Output of a DFT surrogate for possibly hypothetical materials (not first-principles results):

Within ML-r2SCAN with HSE06 band edges, Mg2Er on diamond(001) (remark: this method failed a lab check; 4f levels left out) is found to have an electron injection barrier of 4.35 eV.
Within ML-DFT (r2SCAN), an isolated Ti solute atom in iron (Fe) [P6$_3$/mmc, #194] is found to have an enthalpy of dissolution of the solute from its elemental form of -0.54 eV.
Within ML-HSE06+SOC, MgS0.4375Se0.5625/Al0.0625Ga0.9375As on Ge(110) (remark: this method failed a lab check) is found to have a VBO (first layer relative to the second layer) of -2.06 eV.
Within ML-DFT (r2SCAN), Zr2Nb4Al5In5 [I4/mmm] is found to have a plasma frequency ω$_p$ of 2.38 eV.
Within ML-DFT (r2SCAN), a (010) slab of Zn$_3$Pd$_9$B [P2$_1$/c, #14] is found to have a vacuum work function of 4.57 eV.
Within ML-DFT (r2SCAN), the CuGa$_2$/ZnSe(001) metal-semiconductor junction is found to have an interface energy of 0.60 J/m².
Within ML-DFT (r2SCAN), Pd$_3$NiAsGe$_3$ [R3, #146] is found to have a compression modulus of 132 GPa.
SrCa$_3$O$_4$ [Pm$\bar{3}$m, #221] was studied in ML-DFT (r2SCAN), where its shear modulus G equals 75 GPa.